The numbers that follow are not calculations or measurements: all are machine-learned estimates of what the specified method would give. Some random noise has been added.

Entry for Cd on Si's site next to interstitial vanadium in diamond cubic Si (Fd-3m): ML-predicted DFT-HSE06 association energy for neutral defects (energy cost of separating the pair) = about 1.7 eV.
With exchange and correlation described by ML-predicted DFT-HSE06, the binding energy of the added interstitial for the defect in diamond cubic Si (Fd-3m) made by adding the Cl_i defect to a vacant site bordered by one Sn in substitutional positions (remark: all defects neutral) is about 3.1 eV.
With ML-predicted DFT-HSE06, the association energy (neutral defects, > 0 is attractive) for vanadium on a lattice site neighboring a H interstitial in diamond-cubic Ge (Fd3̄m) is 2.0 eV.
Density functional theory with ML-predicted DFT-HSE06 puts the binding energy of the complex for neutral pair from neutral constituents (> 0 is attractive) for a Cr–Cr defect pair (CrGe–CrGe) in diamond-cubic germanium at 2.5 eV.
According to ML-predicted DFT-HSE06, the pair binding energy (> 0 is attractive) for neutral pair from neutral constituents for the Cu-Au pair (Cu_i–Au_Si) in Si-I equals 1.6 eV.
For reference, the ML-predicted DFT-HSE06 binding energy (neutral defects, positive if bound) for the Cl<sub>i</sub>–Re<sub>Si</sub> pair in silicon (Si) is 1.64 eV.
